Crystal, Theory, Remark, Density [g/cm³]
melt-quenched amorphous Fe51Ti24B25, ML-r2SCAN, a learned potential made the glass, 6.3
glassy (BaO)0.495(SiO2)0.474(Y2O3)0.031, ML-r2SCAN+rVV10, a learned potential made the glass, 4.3
amorphous Hf59Zr22Al19 oxide, ML-r2SCAN+rVV10, a learned potential made the glass, 7.7
amorphous Al0.44Si0.38Ti0.1Ba0.08O1.7, ML-r2SCAN+rVV10, a learned potential made the glass, 3.0
melt-quenched amorphous Mo61W39, ML-r2SCAN, a learned potential made the glass, 13.5
glassy (Nb2O5)0.29(PbO)0.297(MgO)0.284(ZrO2)0.129, ML-r2SCAN+rVV10, a learned potential made the glass, 5.5
glassy Co84Si4B8Te4, ML-r2SCAN, a learned potential made the glass, 8.5
melt-quenched amorphous W43Al27Mo15P15, ML-r2SCAN, a learned potential made the glass, 11.3
melt-quenched amorphous Mo88Zr7B5, ML-r2SCAN, a learned potential made the glass, 9.5
melt-quenched amorphous Fe59Co13W11B17, ML-r2SCAN, a learned potential made the glass, 9.4
glassy (HfO2)0.969(Lu2O3)0.031, ML-r2SCAN+rVV10, a learned potential made the glass, 9.5
glassy (ZrO2)0.693(La2O3)0.248(Sc2O3)0.059, ML-r2SCAN+rVV10, a learned potential made the glass, 5.7